Estimates, from a fitted model

For each compound: ML-estimated energy of formation [eV/atom]; ML-estimated volume per atom [Å³]; ML-estimated compression modulus [GPa]
MgC2Mo, -0.05 11.1 182
Li7Mo3H6IO19, -1.75 11.7 31.1
Cu0.66Pt0.34O, -0.71 11.2 121
ScBr3 (scandium(III) bromide), -1.99 30 15.5
Al2FeGa (Fm-3m), -0.27 14.9 108
P9O17 (P-1), -2.15 14.1 22.0
Li2NdBr5, -2.04 26 24.4
YbK3Br3O6F9, -1.78 16.9 20.7
SiAu3, -0.03 16.4 135
Bi2VYbO7, -2.32 14.5 79
BaGe3O7, -2.27 13.6 93
NaSb3H10, 0.14 17.1 8.9
CdHf2, -0.13 22 102
rhombohedral TaMgN2 (R-3m), -1.47 10.2 246
Ag3ReCs4O7, -1.32 23 29.4
CuAlNb, -0.32 14.8 158
Sn8Fe4Zr, -0.14 18.8 103
MgSeO4 (magnesium selenate), -1.67 12.0 62
Er3Ga5S12 (Ia-3d), -1.45 21 70
Mg2Ho, -0.11 26 45.9
Ag3SbS4, -0.17 24 41.0
RuS1.42O0.5, -0.78 13.9 198
IrI4 (iridium(IV) iodide), -0.15 35 18.9
K2Se5 (dipotassium pentaselenide), -0.63 30 16.7